Surrogate-model predictions

- Pbca PdSe2(001) on Fm-3m BaF2(110): ML-r²SCAN+rVV10 work of separation 0.28 J/m²
- film of orthorhombic ScSi(010) on tetragonal Nb5Te4(100): ML-r²SCAN+rVV10 work of separation 0.7 J/m²
- film of orthorhombic CaCl2(110) on tetragonal MnF2(101): ML-r²SCAN+rVV10 work of separation 0.61 J/m²
- film of anti-Ruddlesden–Popper Ca4Bi2O(001) on rock-salt LiI(100): ML-r²SCAN+rVV10 work of separation 0.31 J/m²
- film of scheelite CaWO4(001) on rhombohedral Bi2Te3(0001): ML-r²SCAN+rVV10 work of separation 0.25 J/m²
- film of hexagonal VP(10-10) on cubic TiC(100): ML-r²SCAN+rVV10 work of separation 2.59 J/m²
- La(111)/YPO4(100) interface: ML-r²SCAN+rVV10 (remark: this method failed a lab check: a work of adhesion's change between two substrates) work of separation 1.15 J/m²
- film of aragonite-type LaBO3(011) on zircon-type ZrSiO4(110): ML-r²SCAN+rVV10 work of separation 0.58 J/m²
- film of orthorhombic BaAg2(112) on monoclinic CuAl(11-2): ML-r²SCAN+rVV10 work of separation 1.89 J/m²
- film of fcc Cu(100) on tetragonal Nb3Si(100): ML-r²SCAN+rVV10 work of separation 3.47 J/m²
- C2/m Nb6C5(021) on R-3m Sb(01-15): ML-r²SCAN+rVV10 work of separation 1.49 J/m²
- film of cubic CdF2(111) on orthorhombic SrV2O6(001): ML-r²SCAN+rVV10 work of separation 0.65 J/m²
- film of hexagonal SrAgP(10-10) on tetragonal InGaAs2(100) [zincblende (110)]: ML-r²SCAN+rVV10 work of separation 0.66 J/m²
- film of rock-salt TmN(100) on SiC(110) (F-43m): ML-r²SCAN+rVV10 work of separation 1.72 J/m²
- film of fluorite-type PtIn2(111) on cubic SrF2(111): ML-r²SCAN+rVV10 (remark: this method failed a lab check: work of separation) work of separation 0.36 J/m²
- I4/mcm Hf2Ge(112) on P63/mmc Nb4AlC3(0001): ML-r²SCAN+rVV10 work of separation 4.14 J/m²